formula, space group, system, functional, remark, result
GaSb/CdS0.4375Se0.1875Te0.375 (substrate: GaSb(001)), -, -, ML-HSE06+SOC, this method failed a lab check, CBM of CdS0.4375Se0.1875Te0.375 relative to GaSb -0.44 eV
NiTh2N3, Immm, "neutral missing N atom, at the N-rich extreme", ML-r2SCAN+rVV10, -, E_f 1.81 eV
Li4Cu2AlSn2BSe10, P2221, -, ML-DFT-r2SCAN, -, optical dielectric constant calculated with r2SCAN 6.79
Al6WS12, R-3, -, ML-DFT-r2SCAN, -, static dielectric constant 26.5
TaNi2, Fd-3m, (110) surface, ML-DFT-r2SCAN, -, surface energy per unit area 2.77 J/m²
BaHg2, P6/mmm, (0001) surface, ML-r2SCAN+rVV10, -, electron work function 2.89 eV
O in an hcp Co matrix (T = 500 K), -, -, ML-DFT-r2SCAN, -, free energy of solute segregation to grain boundaries -0.91 eV
NaGdBi, I4/mmm, -, ML-DFT-HSE06, -, predicted E_gap 0.00 eV